the Sc2Sb/ZnO(0001) interface was studied in ML-r²SCAN with HSE06 band edges (remark: this method failed a lab check), where its n-SBH equals -0.4 eV. Within ML-r²SCAN+rVV10 with HSE06 band edges, magnesium at the lithium position (MgLi) in LiSH (No. 129) (remark: further charges may be stable) is found to have a (0/−) thermodynamic transition level above the valence band edge of 4.2 eV. a KAs(010) (P212121)/CdCl2(0001) (R-3m) heterostructure was studied in ML-r²SCAN+rVV10 with HSE06 band edges, where its valence band step from CdCl2 to KAs equals 4.8 eV. TlGa5Te8 (I-4m2) was studied in ML-r²SCAN+rVV10, where its electron effective mass equals 0.3 mₑ. The (21-30) surface of GaTa2 (P63/mmc) was studied in ML-r²SCAN, where its workfunction equals 4.2 eV. Within ML-r²SCAN+U, SrZrMn7CrO11 (I4mm) (remark: without LO-TO splitting) is found to have a highest Γ-point phonon frequency of 639 cm⁻¹. Within ML-r²SCAN, Mg4Sb5O (No. 71) is found to have a predicted energy gap of 0.0 eV. Within ML-r²SCAN, amorphous Zr81Ni19 (remark: a learned potential made the glass) is found to have a ΔE_form of -0.1 eV per atom. Within ML-r²SCAN, a (0 1 0)-oriented surface of Dy2NBr3 (No. 72) (from the bulk band edges) (remark: 4f levels left out) is found to have a VBM depth below vacuum of 6.7 eV. A (1 1 1)-oriented surface of Ir7Ge (No. 229) was studied in ML-r²SCAN+rVV10, where its surface energy per unit area equals 2.4 J/m2. Within ML-HSE06+D3, Sb4O3Se3 (No. 26) is found to have a predicted energy gap of 1.6 eV. Within ML-r²SCAN, Al3Ga in contact with HfO2 (remark: a learned potential made the glass; this method failed a lab check) is found to have an effective work function (EWF) of 3.5 eV. Within ML-r²SCAN, quasi-harmonic to first order, Nd5SiAs2Se8 (No. 47) is found to have a r²SCAN orientation-averaged coefficient of linear thermal expansion at 300 K of 14 ×10⁻⁶ K⁻¹. GeOCl (Pmmn) was studied in ML-r²SCAN+U+rVV10, where its elastic shear modulus equals 22 GPa. SrAgF6 (P-1) was studied in ML-r²SCAN, where its electron effective mass equals 8 mₑ. a Ta2Se contact to GaS monolayer was studied in ML-r²SCAN+rVV10 with HSE06 band edges (remark: this method failed a lab check), where its n-SBH equals 0.4 eV.